## Br7 Cl14 O6 Sn4 Tl3 Zr2 (P-1)
ML-r2SCAN+U+rVV10 and HSE06 results
IR intensity of the most intense mode: 1782 km/mol

## F2 Na1 (Immm)
ML-r²SCAN results
IR intensity of the most intense mode: 245 km/mol

## Fe1 N6 O24 Sb3 (R3)
ML-r2SCAN+U and HSE06 results
IR intensity of the most intense mode: 7524 km/mol

## In4 O8 Pb1 Sn1 (P-1)
ML-r2SCAN+rVV10 and r2SCAN results
IR intensity of the most intense mode: 1610 km/mol